# Properties predicted by machine learning for real and hypothetical materials (not simulated directly)

ML-DFT (r2SCAN) run on Mg4In3SnRh6 in #123 finished: lowest unscreened intraband plasma energy over electric-field directions = 4.12 eV